Estimates, from a fitted model

For each compound: ML-estimated Debye temperature [K]; ML-estimated average volume per atom [Å^3]; ML-estimated Young modulus [gigapascals]; ML-estimated enthalpy of formation ΔH_f [eV/atom]
TiOs4Sb12: 280, 22.4, 150, -0.16
LaPt1.03Si0.97: 240, 21.9, 100, -1.16
TiInGa: 350, 18.19, 150, -0.33
Ca3Hf4Ni8: 270, 17.05, 110, -0.36
Ba2Zn2Ni(MoO)2: 270, 18.20, 110, -1.13
Si2SbRh2: 350, 16.25, 180, -0.58
Ca0.6Pb0.4O1.968: 370, 13.18, 120, -1.79
Mo5P1.47B1.53: 470, 12.73, 340, -0.43
NdMgRh: 220, 21.6, 69, -0.58
Zn2GaCuSe4: 270, 22.2, 77, -0.71
BaBiPt: 150, 30.1, 58, -0.88
ReH2: 440, 7.49, 240, 0.06
Ca2Ni2AgP3: 370, 16.79, 130, -0.81
Nb4B3O2: 630, 10.96, 400, -1.43
LiSiFO2: 600, 11.18, 100, -3.14
CeAuHg: 150, 23.8, 73, -0.68